ML-r2SCAN with HSE06's shift gives amorphous In71W21Ga8 oxide (remark: a learned potential made the glass; this method failed a lab check) an estimated Tauc gap of 3.3 eV.
ML-r2SCAN with HSE06's shift predicts that amorphous Hf43B35Si22 oxynitride with 20% N (remark: a learned potential made the glass; this method failed a lab check) has an estimated Tauc gap of 4.6 eV.
ML-r2SCAN with HSE06's shift gives amorphous 78.6P<sub>2</sub>O<sub>5</sub>·12.5SiO<sub>2</sub>·8.9HfO<sub>2</sub> (remark: a learned potential made the glass; this method failed a lab check) an estimated Tauc gap of 7.0 eV.
ML-r2SCAN with HSE06's shift gives amorphous 68.1B<sub>2</sub>O<sub>3</sub>·31.9SiO<sub>2</sub> (remark: a learned potential made the glass; this method failed a lab check) an estimated Tauc gap of 8.0 eV.
ML-r2SCAN with HSE06's shift gives amorphous Ga<sub>20</sub>Ge<sub>5</sub>As<sub>45</sub>Te<sub>30</sub> (remark: a learned potential made the glass; this method failed a lab check) an estimated Tauc gap of 0.8 eV.
ML-r2SCAN with HSE06's shift predicts that amorphous 77.7La<sub>2</sub>O<sub>3</sub>·16.5Al<sub>2</sub>O<sub>3</sub>·5.8ZrO<sub>2</sub> (remark: a learned potential made the glass; this method failed a lab check) has an estimated Tauc gap of 5.1 eV.
ML-r2SCAN with HSE06's shift predicts that amorphous 55SiO<sub>2</sub>·45BaO (remark: a learned potential made the glass; this method failed a lab check) has an estimated Tauc gap of 5.9 eV.
ML-r2SCAN with HSE06's shift gives amorphous Ta<sub>0.72</sub>Al<sub>0.28</sub>O<sub>1.784</sub>N<sub>0.29</sub> (remark: a learned potential made the glass; this method failed a lab check) an estimated Tauc gap of 4.0 eV.
ML-r2SCAN with HSE06's shift predicts that amorphous 89.1HfO<sub>2</sub>·3.6Sc<sub>2</sub>O<sub>3</sub>·7.3TiO<sub>2</sub> (remark: a learned potential made the glass; this method failed a lab check) has an estimated Tauc gap of 4.5 eV.
ML-r2SCAN with HSE06's shift predicts that amorphous 55Al<sub>2</sub>O<sub>3</sub>·45MgO (remark: a learned potential made the glass; this method failed a lab check) has an estimated Tauc gap of 5.1 eV.
ML-r2SCAN with HSE06's shift gives amorphous 79.5TeO<sub>2</sub>·20.5La<sub>2</sub>O<sub>3</sub> (remark: a learned potential made the glass; this method failed a lab check) an estimated Tauc gap of 3.8 eV.
ML-r2SCAN with HSE06's shift predicts that amorphous Al<sub>0.5</sub>Ba<sub>0.25</sub>Si<sub>0.22</sub>Sr<sub>0.03</sub>O<sub>1.362</sub>N<sub>0.072</sub> (remark: a learned potential made the glass; this method failed a lab check) has an estimated Tauc gap of 5.4 eV.
ML-r2SCAN with HSE06's shift gives amorphous 26.1Nb<sub>2</sub>O<sub>5</sub>·50.7HfO<sub>2</sub>·23.1Ta<sub>2</sub>O<sub>5</sub> (remark: a learned potential made the glass; this method failed a lab check) an estimated Tauc gap of 4.4 eV.
ML-r2SCAN with HSE06's shift gives amorphous 36.3SiO<sub>2</sub>·17B<sub>2</sub>O<sub>3</sub>·28.1BaO·18.7TiO<sub>2</sub> (remark: a learned potential made the glass; this method failed a lab check) an estimated Tauc gap of 4.5 eV.
ML-r2SCAN with HSE06's shift gives amorphous 80.4ZrO<sub>2</sub>·10.9MgO·5.4Al<sub>2</sub>O<sub>3</sub>·3.3Ta<sub>2</sub>O<sub>5</sub> (remark: a learned potential made the glass; this method failed a lab check) an estimated Tauc gap of 5.1 eV.
ML-r2SCAN with HSE06's shift gives amorphous Ge<sub>78</sub>As<sub>22</sub> (remark: a learned potential made the glass; this method failed a lab check) an estimated Tauc gap of 0.5 eV.
ML-r2SCAN with HSE06's shift gives amorphous Ge33In3Ga64 (remark: a learned potential made the glass; this method failed a lab check) an estimated Tauc gap of 0.7 eV.
ML-r2SCAN with HSE06's shift predicts that amorphous Al<sub>56</sub>Ba<sub>21</sub>In<sub>7</sub>As<sub>16</sub> (remark: a learned potential made the glass; this method failed a lab check) has an estimated Tauc gap of 1.9 eV.
ML-r2SCAN with HSE06's shift gives amorphous 62.6La<sub>2</sub>O<sub>3</sub>·37.4SiO<sub>2</sub> (remark: a learned potential made the glass; this method failed a lab check) an estimated Tauc gap of 5.4 eV.
ML-r2SCAN with HSE06's shift predicts that amorphous 52.9SiO<sub>2</sub>·25P<sub>2</sub>O<sub>5</sub>·22.1B<sub>2</sub>O<sub>3</sub> (remark: a learned potential made the glass; this method failed a lab check) has an estimated Tauc gap of 7.7 eV.
ML-r2SCAN with HSE06's shift gives amorphous 63.9Y<sub>2</sub>O<sub>3</sub>·21.3La<sub>2</sub>O<sub>3</sub>·14.8SiO<sub>2</sub> (remark: a learned potential made the glass; this method failed a lab check) an estimated Tauc gap of 5.3 eV.
ML-r2SCAN with HSE06's shift predicts that amorphous 93.6GeO<sub>2</sub>·4.3Na<sub>2</sub>O·2.1B<sub>2</sub>O<sub>3</sub> (remark: a learned potential made the glass; this method failed a lab check) has an estimated Tauc gap of 4.6 eV.
ML-r2SCAN with HSE06's shift predicts that amorphous 49.6SiO<sub>2</sub>·23.3La<sub>2</sub>O<sub>3</sub>·17.3Y<sub>2</sub>O<sub>3</sub>·9.8Sc<sub>2</sub>O<sub>3</sub> (remark: a learned potential made the glass; this method failed a lab check) has an estimated Tauc gap of 5.9 eV.
ML-r2SCAN with HSE06's shift predicts that amorphous 29.8Al<sub>2</sub>O<sub>3</sub>·22.8Sc<sub>2</sub>O<sub>3</sub>·22.8La<sub>2</sub>O<sub>3</sub>·24.6HfO<sub>2</sub> (remark: a learned potential made the glass; this method failed a lab check) has an estimated Tauc gap of 5.6 eV.
ML-r2SCAN with HSE06's shift predicts that amorphous Al<sub>0.58</sub>Ba<sub>0.21</sub>La<sub>0.21</sub>O<sub>1.085</sub>N<sub>0.207</sub> (remark: a learned potential made the glass; this method failed a lab check) has an estimated Tauc gap of 4.2 eV.
ML-r2SCAN with HSE06's shift predicts that amorphous Al<sub>0.87</sub>Mg<sub>0.13</sub>O<sub>0.574</sub>N<sub>0.574</sub> (remark: a learned potential made the glass; this method failed a lab check) has an estimated Tauc gap of 4.0 eV.
ML-r2SCAN with HSE06's shift predicts that amorphous 63Al<sub>2</sub>O<sub>3</sub>·22.2La<sub>2</sub>O<sub>3</sub>·14.8TiO<sub>2</sub> (remark: a learned potential made the glass; this method failed a lab check) has an estimated Tauc gap of 4.7 eV.
ML-r2SCAN with HSE06's shift predicts that amorphous Sb13Sn7S62Te18 (remark: a learned potential made the glass; this method failed a lab check) has an estimated Tauc gap of 1.1 eV.
ML-r2SCAN with HSE06's shift predicts that amorphous Hf0.9Al0.1ON0.64 (remark: a learned potential made the glass; this method failed a lab check) has an estimated Tauc gap of 3.5 eV.
ML-r2SCAN with HSE06's shift gives amorphous Zr<sub>0.95</sub>Lu<sub>0.05</sub>O<sub>0.79</sub>N<sub>0.79</sub> (remark: a learned potential made the glass; this method failed a lab check) an estimated Tauc gap of 3.0 eV.
ML-r2SCAN with HSE06's shift gives amorphous Si77K14Al9 oxide (remark: a learned potential made the glass; this method failed a lab check) an estimated Tauc gap of 6.9 eV.
ML-r2SCAN with HSE06's shift gives amorphous Al43B30Nb27 oxide (remark: a learned potential made the glass; this method failed a lab check) an estimated Tauc gap of 4.5 eV.